Estimates for ideal, clean interfaces

We ran estimated r²SCAN+rVV10 on cubic MgAl2O4 (111) with a rhombohedral Bi2Te2Se (0001) overlayer and found that its separation work is 0.94 J m⁻².
We ran estimated r²SCAN+rVV10 on tetragonal PrOCl (001) with a fcc Pt (110) overlayer (remark: this method failed a lab check: work of separation) and found that its separation work is 0.89 J m⁻².
We ran estimated r²SCAN+rVV10 on monoclinic Sr2B2O5 (001) with a monoclinic Y2MoO6 (010) overlayer and found that its separation work is 1.14 J m⁻².
We ran estimated r²SCAN+rVV10 on cubic Rb2PtCl6 (111) with a rhombohedral RbHoO2 (0001) overlayer and found that its separation work is 0.47 J m⁻².
When P4mm BaTiO3(100) on I4/mmm Sr2TiO4(001) is calculated with estimated r²SCAN+rVV10, the separation work is 2.98 J m⁻².
We ran estimated r²SCAN+rVV10 on RuAl(110) on CaMoO4(001) (scheelite structure) (remark: this method failed a lab check: a work of adhesion's change between two substrates) and found that its ideal work of separation (W_sep) is 1.21 J m⁻².
When P63/mmc Ti(10-10) on C2/m Ga4GeO8(001) is calculated with estimated r²SCAN+rVV10 (remark: this method failed a lab check: work of separation), the separation work is 4.09 J m⁻².
We ran estimated r²SCAN+rVV10 on cubic LuMg (100) with a TaN (10-11) [P-6m2] overlayer and found that its separation work is 3.47 J m⁻².
We ran estimated r²SCAN+rVV10 on P63/mmc Tl(10-10) on I4/mmm Ba2SnO4(001) (remark: this method failed a lab check: work of separation) and found that its separation work is 0.54 J m⁻².
When cubic Ba3SnO (110) with a cubic LaPt2 (110) overlayer is calculated with estimated r²SCAN+rVV10, the separation work is 1.8 J m⁻².
We ran estimated r²SCAN+rVV10 on rhombohedral MgB9N (0001) with an orthorhombic PdF4 (100) overlayer and found that its separation work is 5.66 J m⁻².
When Pnma Cr3C2(001) on Pm-3m CuAu3(110) is calculated with estimated r²SCAN+rVV10, the separation work is 3.24 J m⁻².